Approximate values: calculated results with some random noise added.

For the conduction offset (film less substrate) of P63/mmc TlInS2(0001) on C2/m Lu2Si2O7(110), approximate r2SCAN+rVV10 with HSE06 band edges yields about -1.99 eV.
Approximate r2SCAN+rVV10 with HSE06 band edges conduction offset (film less substrate) for orthorhombic Si2N2O(100)/orthorhombic LaFeO3(110): about 2.36 eV.
This section concerns tetragonal GeO2(100)/rhombohedral KNdTe2(10-11) (remark: 4f levels left out), whose conduction offset (film less substrate) in approximate r2SCAN+rVV10 with HSE06 band edges is -1.07 eV.
Entry for tetragonal SrAu2O4(100)/cubic CsF(110): approximate r2SCAN+rVV10 with HSE06 band edges conduction offset (film less substrate) = about -2.3 eV.
As for SiO2(001) [P41212]/cubic SrSe(100), the conduction offset (film less substrate) with approximate r2SCAN+rVV10 with HSE06 band edges comes out at about 1.51 eV.
The conduction offset (film less substrate) that approximate r2SCAN+rVV10 with HSE06 band edges assigns to t-ZrO2(100)/cubic Mg2Ge(110) is about 0.7 eV.
